# Machine-learning estimates for real and hypothetical materials (not first-principles results)

| Crystal | Space group | Method | Average LTC at 300 K excluding isotope scattering, from r2SCAN Boltzmann transport calculations [W/(m K)] |
|---|---|---|---|
| Al27BiP26 | F-43m | ML-DFT (r2SCAN) | 41 |